Estimated by a model fitted to DFT

[surrogate r2SCAN+rVV10] P63/mcm Hf5Si3(10-10) on Cc Ga2Se3(010) (remark: this method failed a lab check: work of separation): work of interfacial separation = 2.47 J/m2
[surrogate r2SCAN+rVV10] tetragonal Cu2HgGeS4 (001) on a fluorite CaF2 (110) substrate: work of interfacial separation = 0.43 J/m2
[surrogate r2SCAN+rVV10] cubic Ir (100) on a trigonal Ta2C (10-10) substrate: work of interfacial separation = 7.4 J/m2
[surrogate r2SCAN+rVV10] cubic YSe (100) on a hexagonal VB2 (10-11) substrate: work of interfacial separation = 2.04 J/m2
[surrogate r2SCAN+rVV10] monoclinic Ni3Sn4 (20-1) on a trigonal MgI2 (0001) substrate (remark: this method failed a lab check: work of separation): work of interfacial separation = 0.27 J/m2
[surrogate r2SCAN+rVV10] CaFe2O4-type SrY2O4 (001) on a tetragonal Ca4Sb2O (001) substrate: work of interfacial separation = 0.88 J/m2
[surrogate r2SCAN+rVV10] fcc Cu (110) on a CsCl-type PrCd (100) substrate: work of interfacial separation = 2.65 J/m2
[surrogate r2SCAN+rVV10] fcc Cu (100) on a rhombohedral RbHoS2 (0001) substrate (remark: this method failed a lab check: work of separation): work of interfacial separation = 0.32 J/m2
[surrogate r2SCAN+rVV10] tetragonal Sn (110) on a trigonal HfS2 (0001) substrate (remark: this method failed a lab check: work of separation): work of interfacial separation = 0.39 J/m2
[surrogate r2SCAN+rVV10] Pm-3m PdCu3(110) on P-3m1 La2O2S(0001) (remark: this method failed a lab check: work of separation): work of interfacial separation = 1.37 J/m2
[surrogate r2SCAN+rVV10] hcp Lu (10-10) on a PbFCl-type BaHBr (001) substrate (remark: this method failed a lab check: work of separation): work of interfacial separation = 0.52 J/m2
[surrogate r2SCAN+rVV10] cubic VH2 (110) on a rhombohedral Sb2Te2Se (0001) substrate (remark: this method failed a lab check: work of separation): work of interfacial separation = 0.72 J/m2